Estimates, from a fitted model

If I recall correctly, TiGa2 has an ML-estimated T_m of 1331 K.
Keep in mind that the ML-estimated melting point of Ce1.42Rb0.58 is 659 kelvins.
By comparison, the ML-estimated melting point T_m of RbTb3I10 is 1057 K.
In EuTl (Pm-3m), ML-estimated melting temperature is 1400 K.